Approximate values from a learned model for known or invented materials (not simulated directly):

ML-r²SCAN+rVV10 run on film of Pt(111) on Si-terminated Mo3Si(110) (remark: this method failed a lab check) finished: equilibrium contact angle = 0 deg